# ML estimates for possibly hypothetical materials

[ML-DFT-r2SCAN] BaSrSc4O8 (No. 26), (010)-oriented surface: ionization energy = 5.09 eV
[ML-DFT-r2SCAN] bismuth tetroxide (No. 62), (001)-oriented surface: ionization energy = 6.08 eV
[ML-DFT-r2SCAN] palmierite-type potassium strontium sulfate, (11-20)-oriented surface: ionization energy = 6.83 eV
[ML-r2SCAN+U] NiIn2O5 (P-1), (100) surface: ionization energy = 6.47 eV
[ML-DFT-r2SCAN] SbMg2IrO6 (P21/c), (111) surface: ionization energy = 5.21 eV
[ML-DFT-r2SCAN] ZnCuHfO4 (No. 74), (110)-oriented surface: ionization energy = 5.46 eV
[ML-r2SCAN+rVV10] PbLa2S4 (No. 122), (116)-oriented surface: ionization energy = 5.15 eV
[ML-DFT-r2SCAN] Sr2CaMoO6 (No. 12), (001)-oriented surface: ionization energy = 4.16 eV